# Properties predicted by machine learning for possibly hypothetical materials (not simulated directly)

[ML-r²SCAN] thulium iron boride (TmFe3B2) [I422]: smallest principal Drude plasma energy ħω_p = 2.63 eV
[ML-r²SCAN] Fe2Au6Zn intermetallic [C2/m]: smallest principal Drude plasma energy ħω_p = 4.76 eV
[ML-r²SCAN] scandium hafnium carbide (Sc4Hf2C5) [C2/m]: smallest principal Drude plasma energy ħω_p = 1.69 eV
[ML-r²SCAN] Zr8Re9Tc3Os4 [P63/mmc]: smallest principal Drude plasma energy ħω_p = 2.31 eV